Estimates, from a fitted model

# ML-estimated thermal conductivity [W m⁻¹ K⁻¹]; ML-estimated modulus of rigidity [GPa]; ML-estimated characteristic Debye temperature [K]; ML-estimated Young's modulus E [GPa]; ML-estimated formation enthalpy [eV atom⁻¹]
Sr0.7Ca0.3HfO3 (space group Pnma, No. 62): 2.9 100 490 230 -3.71
Zn(YTe2)2: 1.4 19 190 50 -1.31
YSc2Ga4: 14 52 350 130 -0.70
ErAsO4: 9 62 440 160 -2.72
NbFe3O7: 3.9 64 520 180 -2.05
Ca5Bi3: 1.5 24 200 57 -0.94
Lu5InS9: 2.1 31 250 80 -2.00
FeAsRh: 5.3 55 290 150 -0.35
NaCoS2: 4.6 36 370 90 -0.83
ScRuSb: 14 64 330 170 -0.82
Er2C2O7: 2.4 54 440 140 -2.77
Al0.6B0.4N (space group P63mc): 27 150 1100 370 -1.40
Si0.87Sn0.13: 21 54 480 130 0.00
Pb0.6Sn0.4S2: 1.5 21 210 52 -0.41
Bi3CI5: 0.61 7.0 98 18 -0.10
CsBi4S6: 0.56 18 170 44 -0.50